# Estimates from a network trained on simulations for real and hypothetical materials

Te$_{0.51}$Se$_{0.25}$Sb$_{0.14}$Ge$_{0.1}$ glass by ML-r²SCAN+rVV10 (remark: a learned potential made the glass) → formation energy E$_{f}$ -0.02 eV atom⁻¹
tetragonal NiCrN$_{2}$ (I$\bar{4}$2d) by ML-r2SCAN → G-modulus 62 GPa
aluminum lanthanum titanium oxynitride glass (La/(Al+La+Ti) = 0.26, Ti/(Al+La+Ti) = 0.18, N/(N+O) = 0.05) by ML-r²SCAN+rVV10 (remark: a learned potential made the glass) → Young's modulus E 111 GPa
P3121 GeO2(10-10) on P-3m1 MgBr2(0001) by ML-r²SCAN+rVV10 with HSE06 band edges → valence band offset E$_{v}$(film) − E$_{v}$(substrate) -1.77 eV
glassy Ni$_{0.55}$Zn$_{0.24}$B$_{0.21}$ by ML-r2SCAN (remark: a learned potential made the glass; the modulus is about 15% above a fully relaxed glass's) → Young's modulus E 121 GPa
rhombohedral K$_{4}$CoIr$_{3}$S$_{8}$ (R$\bar{3}$m), temp. 300 K by ML-r²SCAN+rVV10 → lattice thermal conductivity without isotope scattering 7.4 W m⁻¹ K⁻¹
tetragonal Ag$_{2}$ZnGeSe$_{4}$ (I$\bar{4}$) by ML-G0W0 with spin-orbit coupling → predicted band gap 1.26 eV
rhombohedral Ca$_{2}$As (R$\bar{3}$m), (0001) slab by ML-r²SCAN+rVV10 → work function 3.02 eV